Surrogate-model predictions

Crystal  Theory  Remark  Ideal work of separation [J/m²]
P-43m Cu3TaS4(100)/P42/mmc PtS(101) junction  ML-predicted r2SCAN+rVV10  -  0.61
C2/m Nb2Se(100)/Pm-3m TiIr3(110) junction  ML-predicted r2SCAN+rVV10  -  3.56
I-42d CuGaSe2(110) on C2/c ZrMo2O8(001)  ML-predicted r2SCAN+rVV10  -  0.6
Pm-3m RuAl(111)/Pmn21 Cu2MgSiS4(010) junction  ML-predicted r2SCAN+rVV10  this method failed a lab check: work of separation  1.97
Fm-3m InTe(111)/Fm-3m Co2MnSi(110) junction  ML-predicted r2SCAN+rVV10  -  1.79
I41/amd ScVO4(101)/F-43m ZnSe(100) junction  ML-predicted r2SCAN+rVV10  -  0.79
I-42m V3S(110)/P4/mbm Nb3B2(110) junction  ML-predicted r2SCAN+rVV10  -  4.18
Pm-3m NdB6(111)/Fmmm Cs2P3(001) junction  ML-predicted r2SCAN+rVV10  this method failed a lab check: work of separation  0.29